Estimates, from a fitted model

Each compound, then its ML-estimated enthalpy of formation from the elements [eV atom⁻¹]
GdLi3Se4 | -1.44
Sc2Al2GeTe3O14 | -2.38
Ti3Pd4 | -0.59
Pb0.98Fe0.04Se | -0.49
La2Pb3W3 | -0.15
cubic Hf2AuSi [Fm-3m] | -0.73
monoclinic tantalum trioxide [P21/c] | -2.92
N3CrO6 | -0.60